Surrogate-model predictions

{"compound": "SiC", "system": "Cu in interstitial configuration, q = 0, 4H", "method": "estimated r2SCAN", "migration barrier [eV]": 1.2}
{"compound": "ZrO2", "space_group": "P42/nmc", "system": "Ru_int in charge state +2, tetragonal", "method": "ML-estimated r2SCAN", "kinetic barrier to long-range diffusion [eV]": 2.67}
{"compound": "MgO", "system": "Sr on the Mg site paired with a Mg vacancy, q = -2, rock-salt", "method": "ML-estimated HSE06", "energy barrier for diffusion (excluding formation) [eV]": 2.54}
{"compound": "MoS2", "system": "interstitial Re [+1], bulk 2H", "method": "ML-predicted HSE06", "migration enthalpy [eV]": 1.43}
{"compound": "zinc-blende CdTe", "system": "diffusing Ti interstitials in charge state +1", "method": "estimated r2SCAN", "rate-limiting migration barrier [eV]": 1.05}
{"compound": "SnO", "space_group": "P4/nmm", "system": "substitutional C on the O sublattice diffusing with a O vacancy, q = +2, tetragonal", "method": "ML-predicted r2SCAN", "migration barrier [eV]": 1.37}
{"compound": "zinc-blende ZnSe", "system": "mobile interstitial Ga in the +1 charge state", "method": "ML-estimated r2SCAN", "activation energy for migration [eV]": 0.91}
{"compound": "ZnTe", "space_group": "F-43m", "system": "Al migration by the interstitial mechanism, zinc-blende, charge +3", "method": "ML-predicted r2SCAN", "diffusion barrier [eV]": 1.04}